Estimated by a model fitted to DFT

ML-HSE06 gives a complex of a Ni interstitial and a La substitutional on Hf in monoclinic hafnium oxide (P2_1/c) a pair binding energy (isolated defects minus complex) for La_{Hf}⁻ + Ni_{i}⁺ -> (La_{Hf}–Ni_{i})⁰ of 0.51 eV.
estimated r²SCAN predicts that interstitial B (B_{i}) diffusion in zinc-blende aluminum arsenide (net charge 0) has a migration barrier of 0.78 eV.
estimated HSE06 gives a complex of a W substitutional on Al and a Ti substitutional on Al in wurtzite aluminum nitride a pair binding energy (isolated defects minus complex) for Ti_{Al}⁰ + W_{Al}⁰ -> (Ti_{Al}–W_{Al})⁰ of 0.62 eV.
surrogate HSE06 predicts that a complex of a Mn interstitial and a Si substitutional on Zr in monoclinic zirconia has a pair binding energy (isolated defects minus complex) for neutral pair from neutral constituents of 1.05 eV.
ML-estimated r²SCAN gives interstitial C (C_{i}) diffusion in garnet YAG (net charge +4) a migration barrier of 1.45 eV.
ML-predicted HSE06 gives a complex of a K interstitial and a Fe substitutional on Ga in hexagonal gallium nitride a pair binding energy (isolated defects minus complex) for neutral pair from neutral constituents of 1.25 eV.
estimated r²SCAN predicts that interstitial Sb (Sb_{i}) diffusion in diamond-cubic silicon (triply positive) has a migration barrier of 1.52 eV.
ML-HSE06 predicts that a complex of interstitial O and an I substitutional on O in monoclinic gallium oxide (remark: shallow levels aren't counted) has an ε(4+/3+) − E_v of 0.28 eV.